Estimates for ideal, clean interfaces

When P63/mmc Hf(10-11) on P63mc ZnS(10-10) is calculated with estimated r²SCAN+rVV10 (remark: this method failed a lab check: work of separation), the W$_{sep}$ is 2.02 J/m2.
We ran estimated r²SCAN+rVV10 on the Ru$_4$Si$_3$(001)/tetragonal barium titanate (100) interface (remark: this method failed a lab check: work of separation) and found that its W$_{sep}$ is 1.95 J/m2.
When Pm-3m ScPd3(100) on Fm-3m YSe(100) is calculated with estimated r²SCAN+rVV10, the W$_{sep}$ is 2.53 J/m2.
We ran estimated r²SCAN+rVV10 on the Pd$_3$S(001)/titanium dioxide (110) (P4$_2$/mnm) interface (remark: this method failed a lab check: work of separation) and found that its W$_{sep}$ is 0.93 J/m2.